Estimates, from a fitted model

The ML-estimated Hill shear modulus of Ag<sub>2</sub>Mg equals 22.2 gigapascals.

Note that the room-temperature ML-estimated polycrystalline shear modulus of Yb<sub>2</sub>SbSe<sub>3</sub> is 16.0 GPa.